ML estimates.

Calculations on Ta4Ni5Ga (P4/mmm) with ML-r2SCAN yield an imaginary dielectric function ε_2 (interband only) at 1.25 eV of 25.9. Calculations on RhTlBi (I4/mmm) with ML-r2SCAN yield an imaginary dielectric function ε_2 (interband only) at 1.25 eV of 31.9. Calculations on Ni2IrGe (P4/mmm) with ML-r2SCAN yield an imaginary dielectric function ε_2 (interband only) at 1.25 eV of 45.3. With ML-r2SCAN, we obtain for ZnAsF6 (Fm-3m) an imaginary dielectric function ε_2 (interband only) at 1.25 eV of 0.319. Calculations on Y4AlZnIn6 (P63/m) with ML-r2SCAN yield an imaginary dielectric function ε_2 (interband only) at 1.25 eV of 32.9. With ML-r2SCAN, we obtain for Ni3RuGa4 (P4/mmm) an imaginary dielectric function ε_2 (interband only) at 1.25 eV of 19.7. Calculations on Sc3Zn3C (Fd-3m) with ML-r2SCAN yield an imaginary dielectric function ε_2 (interband only) at 1.25 eV of 29.3. Calculations on Au3PdTe3Ge2 (P-62m) with ML-r2SCAN yield an imaginary dielectric function ε_2 (interband only) at 1.25 eV of 38.9.